{"formula": "SnAsS", "sg": "R-3m, No. 166", "xc": "ML-r2SCAN+rVV10", "ΔH_f [eV atom⁻¹]": -0.21}
{"formula": "Y2Ti2N3", "sg": "C2/m, No. 12", "xc": "ML-r2SCAN", "B_0 [GPa]": 163}
{"formula": "amorphous Mg55Ti27Fe12Ni6", "xc": "ML-r2SCAN", "remark": "a learned potential made the glass", "energy of formation from the elements [eV atom⁻¹]": 0.11}
{"formula": "glassy Bi16.9Nb12.6Hf5.6O58.4N6.5", "xc": "ML-r2SCAN+rVV10", "remark": "a learned potential made the glass", "mass density ρ_m [g/cm³]": 7.26}
{"formula": "C28H26W4O6", "sg": "P-1, No. 2", "xc": "ML-r2SCAN+rVV10", "hole eff. mass [mₑ]": 14.7}
{"formula": "Cu (111) coating on YOF (0001)", "xc": "ML-r2SCAN+rVV10 with HSE06 band edges", "n-type Schottky barrier [eV]": 3.34}
{"formula": "C16H17IN2O3", "sg": "C2", "xc": "ML-r2SCAN+rVV10", "B_0 [GPa]": 12.4}
{"formula": "SrTa9Zn2Sn3(01-12) surface", "sg": "R3m, No. 160", "xc": "ML-r2SCAN", "electron work function [eV]": 3.71}